Predictions of a model fitted to DFT

TiZn3Fe2H6F8 (C2) | ML-r2SCAN+U (remark: without LO-TO splitting) | highest optical phonon frequency at Γ: 2094 cm⁻¹
Y2Er2InSiNi3Rh3 (Pmmn) | ML-r2SCAN meta-GGA (remark: 4f levels left out) | estimated band gap Eg: 0.00 eV
amorphous SiO₂/HfO₂ with a dipole layer of Ga oxide | ML-r2SCAN meta-GGA (remark: a learned potential made the glass; this method failed a lab check; the HfO2 is largely crystalline) | ΔVth: 0.134 V
LaGaTeO₆ (P3̄1c, No. 163) | ML-HSE06 hybrid DFT | estimated band gap Eg: 5.34 eV
Rb₂Hf₃Zr₃Sn₈Pd₆ (P2₁/m, No. 11) | ML-r2SCAN meta-GGA (remark: without LO-TO splitting) | highest optical phonon frequency at Γ: 222 cm⁻¹
BaSc₄S₈ (C2/m, No. 12) | ML-r2SCAN meta-GGA | low-frequency dielectric constant: 15.7
La₁₃Sm₃O₂₄ (C2, No. 5) | ML-r2SCAN and HSE06 | high-frequency dielectric constant: 3.75
interface between Ag (111) and β-NaFeO2-type LiGaO₂ (010) | ML-r2SCAN+rVV10 (remark: this method failed a lab check) | ideal work of separation (W_sep): 0.91 J m⁻²
InVO₄ (P2/c, No. 13), Cl incorporated on the O sublattice | ML-HSE06 hybrid DFT (remark: further charges may be stable) | trap level Et − Ev (+/0): 2.19 eV
KBiW2O8 (C2/c), (001) surface, from the bulk band edges | ML-HSE06 hybrid DFT | ionization potential: 7.68 eV
a-Si₀.₈₂Sr₀.₁₈O₁.₂₃₅N₀.₃₉ | ML-HSE06 hybrid DFT (remark: a learned potential made the glass) | estimated Eg (with band tails): 4.46 eV
Rb₆Sr₂BeBr₈F₄ (I4/mmm, No. 139) | ML-r2SCAN meta-GGA | r2SCAN electronic dielectric constant: 2.48
a-Ge₀.₅Y₀.₂₇Ti₀.₂₃O₁.₃₁₁N₀.₃₇ | ML-r2SCAN meta-GGA (remark: a learned potential made the glass) | energy of formation: -2.38 eV atom⁻¹
amorphous 25Al₂O₃·46.2ZrO₂·28.7HfO₂ | ML-r2SCAN+rVV10 (remark: a learned potential made the glass) | Young's modulus E: 147 GPa
interface between Au (111) and Mo-terminated A15-type Mo₃Si (110) | ML-r2SCAN+rVV10 (remark: this method failed a lab check) | ideal work of separation (W_sep): 3.45 J m⁻²
amorphous Te12Al8As7Se73 | ML-r2SCAN+D3 (remark: a learned potential made the glass) | estimated gap without tail states: 1.34 eV